Task: estimate the ML-DFT-r2SCAN result for tin dissolved at low concentration in Hf in P63/mmc.
Answer: heat of solution with respect to the pure elemental solute -0.83 eV

Q: What does ML-DFT-r2SCAN give for indium dissolved at low concentration in bcc Cr?
A: The heat of solution with respect to the pure elemental solute is 1.23 eV.